A fitted model's guesses (not calculations)

With ML-r²SCAN, we obtain for SrGa<sub>2</sub>CuSi<sub>4</sub>Rh(0001) surface (R3m) a work function of 2.97 eV.